ML estimates for materials that may not exist (not simulated directly)

ML-DFT (r2SCAN) run on PrSr2SbO6 (space group P1, No. 1) (remark: 4f levels left out) finished: predicted band gap = 4.21 eV